Surrogate-model predictions for known or invented materials (not first-principles results).

We ran ML-r²SCAN on neutral Vac_B in tetragonal Sc5La4B15O36 (I-42d, tetragonal) (B-rich) and found that its formation enthalpy is 9.12 eV.

When neutral Vac_Cu in rhombohedral Ag-Cu-Au compound Ag2CuAu4 (R-3m, rhombohedral) (Cu-rich) is calculated with ML-r²SCAN, the formation enthalpy is 0.43 eV.

We ran ML-r2SCAN+rVV10 on neutral Vac_I in trigonal Sn4AsI7 (P-3m1, trigonal) (I-rich) and found that its formation enthalpy is 2.05 eV.

When neutral Vac_Pt in monoclinic CaYPtGe2 (calcium yttrium platinum germanide) (C2/m, monoclinic) (Pt-rich) is calculated with ML-r²SCAN, the formation enthalpy is 2.58 eV.

We ran ML-r²SCAN on neutral Vac_N in monoclinic YGa7N8 (yttrium gallium nitride) (Cm, monoclinic) (N-rich) and found that its formation enthalpy is 2.83 eV.

When neutral Va_Au in monoclinic Tl2AuVSe4 (thallium gold vanadium selenide) (C2, monoclinic) (Au-rich) is calculated with ML-r2SCAN+rVV10, the formation enthalpy is 0.94 eV.

We ran ML-r²SCAN on neutral Va_V in triclinic FeVCs4Sb2As2 (P-1, triclinic) (V-rich) and found that its formation enthalpy is 2.01 eV.

When neutral Vac_Sn in orthorhombic Cs-Ag-Sn compound Cs3AgSn4 (Pmmn, orthorhombic) (Sn-rich) is calculated with ML-r2SCAN+rVV10, the formation enthalpy is 1.58 eV.